Estimates, from a fitted model

Columns: ML-estimated melting temperature T_m [K]; ML-estimated volume per atom [Å³]; ML-estimated enthalpy of formation from the elements [eV/atom]
TcS4Ag [I41/a] = 980 19.8 -0.35
PdP (palladium phosphide) = 1154 15.5 -0.49
Ca2As (calcium arsenide) = 1824 27 -1.09
BeF3 (beryllium fluoride) = 541 11.3 -2.78
Br3F6Sb = 351 21 -1.47
Cd2P (cadmium phosphide) = 921 22 -0.14
TbGaH6 = 748 9.4 -0.21
intermetallic Li3Sn = 1062 18.0 -0.40